Estimates from a network trained on simulations for materials that may not exist:

crystal & space group & theory & ionization energy [eV] \\
\hline
(100)-oriented Ba2Y3Al6Ga3O20 surface & P1 & ML-r²SCAN & 5.74 \\
(11-20)-oriented Na3N surface & P63cm & ML-r2SCAN+rVV10 & 2.33 \\
(102)-oriented CsNa2VSe4 surface & I-42m & ML-r2SCAN+rVV10 & 4.65 \\
(100)-oriented BaCl2 surface & Pnma & ML-r²SCAN & 7.38 \\
(112)-oriented LiBa3Sc2InAs2O5 surface & I-4m2 & ML-r²SCAN & 3.04 \\
(010)-oriented CsTa3O8 surface & Cmcm & ML-r2SCAN+rVV10 & 5.51 \\
(0001)-oriented Sr5Ta4O15 surface & P-3m1 & ML-r²SCAN & 5.38 \\
(001)-oriented MgCdZnAs2 surface & P21/m & ML-r2SCAN+rVV10 & 4.47 \\